Q: What does ML-HSE06 hybrid DFT give for P on S's site in SrAu2S2 (I41/amd) (remark: further charges may be stable)?
A: The transition level above valence band (+1/0) is 0.3 eV.

Task: estimate the ML-r2SCAN meta-GGA result for the Sn_Rh + Rh_Sn antisite pair in tetragonal MgRh$_2$Sn$_2$ (I4/mmm) (charge: 0).
Answer: energy to exchange two nearby atoms 2.2 eV